crystal  space group  method  hole mass [m_e]
BaHfN2  P1  ML-DFT (r2SCAN)  1.82